Calculated results with some random noise added

[approximate HSE06] GaP, diffusing S interstitials, q = 0, zinc-blende: hopping barrier for long-range diffusion (in all three dimensions) = 0.69 eV
[approximate HSE06] cubic Y2O3, Al_Y-H_i pair: E_B (neutral) = -0.14 eV
[approximate HSE06] β-Si3N4, Si_N substitutional defect in the first coordination shell of P on the Si sublattice (remark: P_Si–Si_N(0) can rearrange into a lower defect; P_Si–Si_N(-1) can rearrange into a lower defect; P_Si–Si_N can rearrange into a lower defect): transition level for 0/-1 relative to the VBM = 2.64 eV
[approximate HSE06] C (Fd-3m), B at a C site beside B on the C site: E(-1/-2) − E_VBM = 2.68 eV
[approximate HSE06] rutile SnO2 (P42/mnm), vacant Sn site with an interstitial H atom as its nearest neighbour (remark: the host may rearrange around v_Sn–H_i(0); v_Sn–H_i can rearrange into a lower defect; the host may rearrange around v_Sn(-1); v_Sn can rearrange into a lower defect): binding energy (positive if they attract) (v_Sn(-1) + H_i(+1) → v_Sn–H_i(0)) = 2.48 eV
[approximate r2SCAN] Si (Fd-3m), Ti migration by the interstitial mechanism, diamond-cubic, charge 0, unpaired electrons: 2: kinetic barrier to long-range diffusion (in all three dimensions) = 1.84 eV
[approximate HSE06] polar orthorhombic HfO2, Ti on Hf's site next to interstitial H: transition level for 0/-2 relative to the VBM = 4.49 eV
[approximate HSE06] beta-Ga2O3 (C2/m), vacancy of Ga next to interstitial H (remark: v_Ga–H_i(+2) can rearrange into a lower defect; the host may rearrange around v_Ga–H_i(+2); v_Ga–H_i can rearrange into a lower defect; v_Ga(+1) can rearrange into a lower defect; the host may rearrange around v_Ga(+1); v_Ga can rearrange into a lower defect): stabilization energy of the pair in v_Ga(+1) + H_i(+1) → v_Ga–H_i(+2) = 1.12 eV
[approximate HSE06] alpha-Al2O3 (R-3c), Zn on the Al sublattice adjacent to La substituting for Al: binding energy (positive if they attract) (between neutral defects) = 0.64 eV
[approximate HSE06] zinc-blende CdTe, interstitial H next to interstitial H: pair binding energy at total charge 0 = 2.76 eV
[approximate HSE06] wurtzite ZnO, Al atom occupying a Zn site next to N at an O site (remark: the host may rearrange around N_O(+3)): binding energy when E_F lies at the valence band's top = -1.77 eV
[approximate r2SCAN] Cu2O, interstitial La in the +3 charge state, cuprite (remark: The lowest form's or the saddle's largest moves, in the smaller cell and then in HSE06, add up to over 0.8 Å, so HSE06's value is less sure): long-range migration barrier (in all three dimensions) = 0.74 eV
[approximate HSE06] bixbyite In2O3, substitutional hafnium on the indium sublattice next to a vacant indium site (remark: the host may rearrange around Hf_In–v_In(+1)): reaction energy gain for Hf_In(+1) + v_In(0) → Hf_In–v_In(+1) = 0.31 eV
[approximate HSE06] HfZrO4 (Pc), nearest-neighbor pair of a H atom at an interstitial site and a H interstitial, an ordered alloy: binding energy with pair and constituents neutral = 2.76 eV
[approximate HSE06] zinc-blende InP, S on P's site next to Se on P's site: binding energy (positive if they attract) (Fermi level at the valence band's top) = -0.37 eV
[approximate HSE06] rutile TiO2 (P42/mnm), Al_Ti-F_O pair (remark: sensitive to the host's soft mode): 0/-1 thermodynamic level below the CBM = 0.48 eV